Estimates for ideal, clean interfaces

formula  theory  remark  result
ZrB12(100) with an Y2BiO2(101) overlayer  ML-predicted r2SCAN+rVV10  -  work of interfacial separation 1.66 J/m^2
Pt(100) with an YCu5(10-10) overlayer  ML-predicted r2SCAN+rVV10  -  work of interfacial separation 4.92 J/m^2
P63/mmc Al5C3N(0001) on P4/nmm NdOCl(001)  ML-predicted r2SCAN+rVV10  -  work of interfacial separation 0.29 J/m^2
PtCoO2(0001) with a Zr5Al3C(0001) overlayer  ML-predicted r2SCAN+rVV10  -  work of interfacial separation 6.45 J/m^2
Ca3AsN(100) with a Zn(0001) overlayer  ML-predicted r2SCAN+rVV10  this method failed a lab check: work of separation  work of interfacial separation 1.29 J/m^2
LaSF(001) with a tetragonal YSi2(001) overlayer  ML-predicted r2SCAN+rVV10  this method failed a lab check: work of separation  work of interfacial separation 1.05 J/m^2
Cu3Au(111) on Mo2C(110) (ζ-Fe2N structure)  ML-predicted r2SCAN+rVV10  this method has passed no lab check, and failed one on pairs that react  work of separation (WoS) 3.27 J/m^2
P6/mmm TiB2(0001) on Imma MgB7(001)  ML-predicted r2SCAN+rVV10  this method failed a lab check: work of separation  work of interfacial separation 4.44 J/m^2